Approximate values from a learned model

Be impurity in Pd at T = 550 K | ML-r²SCAN | grain-boundary segregation free energy ΔG_seg -0.5 eV
C impurity in Co at T = 550 K | ML-r²SCAN | grain-boundary segregation free energy ΔG_seg -0.7 eV